ML-HSE06 + SOC predicts that the In$_{0.9375}$Ga$_{0.0625}$As–In$_{0.8125}$Al$_{0.1875}$As$_{0.6875}$Sb$_{0.3125}$ heterointerface, (001) orientation, at the in-plane lattice constant of InP (remark: this method failed a lab check) has a barrier height for electrons going from In$_{0.9375}$Ga$_{0.0625}$As to In$_{0.8125}$Al$_{0.1875}$As$_{0.6875}$Sb$_{0.3125}$ of 0.4 eV.
ML-r2SCAN predicts that Cs$_4$Sr$_6$Zn$_3$Si$_5$O$_{21}$ in P$\bar{4}$3n has an electron effective mass m* of 0.5 m_e.
ML-r2SCAN+rVV10 with HSE06 band edges gives P63/mmc AgCoO2(10-12) on P63/mmc WSe2(0001) a barrier height for holes going from AgCoO$_2$ to WSe$_2$ of -0.7 eV.
ML-r2SCAN+rVV10 gives Ag(111) on La2SiO5(−101) (X1 oxyorthosilicate structure) (remark: this method failed a lab check) a reversible work per unit area to separate the interface into two free surfaces of 0.7 J/m2.
ML-r2SCAN gives Y$_4$PtSe$_3$ in Cmmm a plasma frequency ω$_p$ of 2.7 eV.
ML-r2SCAN predicts that TlCu$_2$F$_5$ in Imma has a shear modulus of elasticity of 19 GPa.
ML-r2SCAN with HSE06 band edges predicts that Er5Ga3 on GaP(001) (remark: this method failed a lab check; 4f levels left out) has an electron Schottky barrier of 0.8 eV.
ML-r2SCAN predicts that the SrMg$_9$Pd$_2$(100) surface in I4$_1$/amd has a surface energy γ of 0.8 J/m2.
ML-r2SCAN gives KNOF$_2$ in Pnma an electron effective mass m* of 9 m_e.
ML-HSE06 + SOC gives the In$_{0.5}$Ga$_{0.5}$As–In$_{0.4375}$Ga$_{0.5625}$As$_{0.875}$P$_{0.125}$ heterointerface, (110) orientation, at the in-plane lattice constant of InP (remark: this method failed a lab check) a barrier height for holes going from In$_{0.5}$Ga$_{0.5}$As to In$_{0.4375}$Ga$_{0.5625}$As$_{0.875}$P$_{0.125}$ of 0.0 eV.
ML-HSE06 + SOC gives AlAs0.5P0.5/In0.1875Al0.75Ga0.0625As0.875Sb0.125 on Ge0.90625Sn0.09375(001) (remark: this method failed a lab check) a barrier height for holes going from AlAs$_{0.5}$P$_{0.5}$ to In$_{0.1875}$Al$_{0.75}$Ga$_{0.0625}$As$_{0.875}$Sb$_{0.125}$ of -0.4 eV.
ML-r2SCAN predicts that the Cu(Hf) alloy at 400 K has a ΔG$_{seg}$ at grain boundaries of -0.9 eV.